Formula; Theory; Remark; Elastic modulus (E) [GPa]
non-crystalline 34.4Ta2O5–25.6Sc2O3–40HfO2 (mol%); ML-r2SCAN+rVV10; a learned potential made the glass; 120
non-crystalline 73.4SiO2–15.2La2O3–11.4Ta2O5 (mol%); ML-r2SCAN+rVV10; a learned potential made the glass; 70
amorphous La61Hf30Pb5Te4 oxide; ML-r2SCAN+rVV10; a learned potential made the glass; 87
amorphous Si93Ge7 oxide; ML-r2SCAN+rVV10; a learned potential made the glass; 66
amorphous Nb81Sr19 oxide; ML-r2SCAN+rVV10; a learned potential made the glass; 63
non-crystalline Te0.67Al0.21B0.12O1.202N0.422; ML-r2SCAN+rVV10; a learned potential made the glass; 59
non-crystalline 54.5SiO2–13.3B2O3–24.2ZnO–7.9K2O (mol%); ML-r2SCAN+rVV10; a learned potential made the glass; 41.9
non-crystalline Zr0.63Si0.22Hf0.15O0.858N0.761; ML-r2SCAN+rVV10; a learned potential made the glass; 148
amorphous Ta96Ti4 oxide; ML-r2SCAN+rVV10; a learned potential made the glass; 93
non-crystalline 58In2O3–35Nb2O5–7La2O3 (mol%); ML-r2SCAN+rVV10; a learned potential made the glass; 94
amorphous Ta76Bi16B8 oxide; ML-r2SCAN+rVV10; a learned potential made the glass; 80
non-crystalline 79.3SiO2–8.7Ta2O5–12ZrO2 (mol%); ML-r2SCAN+rVV10; a learned potential made the glass; 66
non-crystalline Sb53As14Te33; ML-r2SCAN+rVV10; a learned potential made the glass; 26.1
non-crystalline W0.85La0.15O0.805N1.313; ML-r2SCAN+rVV10; a learned potential made the glass; 108
non-crystalline 41.3SnO2–30.4ZnO–19.6SiO2–8.7Ga2O3 (mol%); ML-r2SCAN+rVV10; a learned potential made the glass; 105
non-crystalline 82.4SiO2–8.2K2O–5.9La2O3–3.5Al2O3 (mol%); ML-r2SCAN+rVV10; a learned potential made the glass; 55
non-crystalline Si14Ga33Se34Ba19; ML-r2SCAN+rVV10; a learned potential made the glass; 40.3
non-crystalline 62.5WO3–33.3SnO2–4.2Ga2O3 (mol%); ML-r2SCAN+rVV10; a learned potential made the glass; 51.8
non-crystalline B54Al22C15N9 (ρ = 2.247 g/cm³); ML-r2SCAN+rVV10; a learned potential made the glass; 215
non-crystalline 84Nb2O5–16B2O3 (mol%); ML-r2SCAN+rVV10; a learned potential made the glass; 61
non-crystalline Ba18Te82; ML-r2SCAN+rVV10; a learned potential made the glass; 21.6
non-crystalline 52Ta2O5–40ZrO2–8Sc2O3 (mol%); ML-r2SCAN+rVV10; a learned potential made the glass; 105
non-crystalline H23Si34N27O16 (ρ = 2.040 g/cm³); ML-r2SCAN+rVV10; a learned potential made the glass; 73
non-crystalline 58.2SiO2–30.6BaO–9.2WO3–2B2O3 (mol%); ML-r2SCAN+rVV10; a learned potential made the glass; 48.2
amorphous Fe83B8C9; ML-r²SCAN; "a learned potential made the glass; the modulus is about 15% above a fully relaxed glass's"; 164
non-crystalline 83SnO2–6.4Ga2O3–10.6HfO2 (mol%); ML-r2SCAN+rVV10; a learned potential made the glass; 132
non-crystalline Si0.65Mg0.35O1.348N0.201; ML-r2SCAN+rVV10; a learned potential made the glass; 103
a-Ni81Ta13Co6; ML-r²SCAN; "a learned potential made the glass; the modulus is about 15% above a fully relaxed glass's"; 139
amorphous Bi62Pb38 oxide; ML-r2SCAN+rVV10; a learned potential made the glass; 31.0
non-crystalline 82.4SiO2–7B2O3–10.7HfO2 (mol%); ML-r2SCAN+rVV10; a learned potential made the glass; 61
non-crystalline N35H30B23Se12 (ρ = 1.950 g/cm³); ML-r2SCAN+rVV10; a learned potential made the glass; 78
amorphous Zr47Co53 at 2.115 g/cm³; ML-r2SCAN+rVV10; a learned potential made the glass; 98